Machine-learning estimates, not calculations

According to surrogate HSE06, a single Fe atom replacing Hf next to one Zn atom in place of a host Zr atom in Hf0.5Zr0.5O2 in hafnia's polar orthorhombic form, with Hf and Zr in alternate (001) planes (remark: shallow levels aren't counted) has an energy of the -2/-3 transition above the valence band top of 1.66 eV. At the ML-HSE06 level, B at a Sn site next to B at a Sn site in rutile SnO2 (P42/mnm) shows an energy released by the reaction B_Sn(-1) + B_Sn(0) → B_Sn–B_Sn(-1) of 0.74 eV. At the ML-predicted HSE06 level, the nearest-neighbour pair of a single I atom replacing Si and the Si vacancy in 4H-SiC (P63mc) shows a pair binding energy (I_Si(0) + v_Si(-1) → I_Si–v_Si(-1)) of 2.65 eV. According to estimated HSE06, the Lu_Al-Mg_Al pair in zinc-blende AlAs (remark: shallow levels aren't counted) has a 0/-1 ionization level above the VBM of 0.06 eV. According to estimated HSE06, a vacant Si site paired with a K_i interstitial in β-Si3N4 (remark: shallow levels aren't counted) has a transition level below conduction band (+1/0) of 5.73 eV. At the ML-estimated r2SCAN level, In migration by the vacancy mechanism in TaN (P-6m2) (WC-type, on N's site, paired with a vacancy of N) shows a migration energy of 5.43 eV. According to ML-predicted HSE06, interstitial tungsten diffusion in ZnS (F-43m) (zinc-blende, charge +1) has a long-range migration barrier of 1.05 eV. According to ML-HSE06, Sn at a site normally held by Zr and Cl at a site normally held by O on neighbouring sites in monoclinic ZrO2 has an energy gain upon Cl_O(+3) + Sn_Zr(0) → Cl_O–Sn_Zr(+3) of 0.29 eV.